Surrogate-model predictions

formula	method	W_sep [J/m^2]
Fm-3m BaF2(110) on R-3m SnSb2Te4(0001)	ML-predicted r2SCAN+rVV10	0.2
SrGa₄O₇ (100) [C2/c] on CaGa₄O₇ (100) [C2/c]	ML-predicted r2SCAN+rVV10	2.8